Surrogate-model predictions

estimated r2SCAN+rVV10 run on hafnium ditelluride (0001) (P-3m1)/rubidium bromide (110) (Fm-3m) stack (remark: this method failed a lab check: work of separation) finished: interfacial work of separation = 0.2 J/m²
estimated r2SCAN+rVV10 run on P63/mmc Hf(0001) on Im-3m Cs(110) finished: interfacial work of separation = 0.84 J/m²
estimated r2SCAN+rVV10 run on P-6m2 WC(11-20) on Pnma SrZnO2(100) (remark: this method failed a lab check: work of separation) finished: interfacial work of separation = 1.41 J/m²
estimated r2SCAN+rVV10 run on P63/mmc AuSn(0001) on R-3m RbLaS2(0001) (remark: this method failed a lab check: work of separation) finished: interfacial work of separation = 0.87 J/m²